Task: estimate the ML-RPBE result for the (110) surface of Hf6InAl (space group P4/mmm).
Answer: RPBE-calculated hydrogen adsorption energy ΔE_H* -0.87 eV

Q: What does an ML model of the study of adsorption in HSE06 (starting from r²SCAN's structures) give for AuB(10-12) (space group #194)?
A: The HSE06 adsorption energy of F is -1.01 eV.

Q: What does ML-r2SCAN meta-GGA give for Fe16Al3KB19(0 1 0) (space group #63)?
A: The H2O adsorption energy using the regularized-restored SCAN (r²SCAN) functional is -0.61 eV.

Q: What does an ML model of the study of adsorption in HSE06+D4 (starting from r²SCAN's structures) give for HfAg2Cs2Te4(0 1 0) (space group #21)?
A: The Cl adsorption energy (HSE06+D4) is -0.39 eV.